Estimated by a model fitted to DFT

According to ML-estimated HSE06, the nearest-neighbour configuration of one Mg atom in place of a host C atom and one Na atom in place of a host C atom in diamond (C) has a binding energy of the -2 complex of 6.58 eV.

According to surrogate HSE06, Nb occupying one Sn site in the first coordination shell of Be occupying one Sn site in rutile SnO2 has a binding energy of the +2 complex of 0.12 eV.

According to ML-predicted HSE06, Zn occupying one Hf site next to Cu at a site normally held by Zr in Hf0.5Zr0.5O2 in hafnia's polar orthorhombic form, with Hf and Zr in alternate (001) planes has a binding energy (positive if they attract) (between neutral defects) of 1.1 eV.

According to surrogate HSE06, interstitial Li directly beside W occupying one Hf site in monoclinic HfO2 has a stabilization energy of the pair in W_Hf(+2) + Li_i(+1) → W_Hf–Li_i(+3) of -0.2 eV.

At the estimated HSE06 level, the Zn_Ga-O_i pair in β-Ga2O3 shows a binding energy (positive if they attract) (Fermi level at the conduction band's bottom) of -0.63 eV.

At the estimated HSE06 level, interstitial N next to interstitial vanadium (V, which isn't a vacancy) in MgO (space group Fm-3m) shows an association energy for (N_i-vanadium_i)^4+ from N_i^+ + vanadium_i^3+ (isolated defects minus complex) of -0.76 eV.

According to ML-predicted r2SCAN, Ag on the Ta site paired with a Ta vacancy in TaC (rock-salt) has a rate-limiting migration barrier of 4.42 eV.

At the ML-HSE06 level, one Li atom in an interstitial position directly beside a single As atom replacing O in monoclinic ZrO2 (space group P21/c) shows a fixed-charge binding energy for As_O(-1) + Li_i(+1) → As_O–Li_i(0) of 0.5 eV.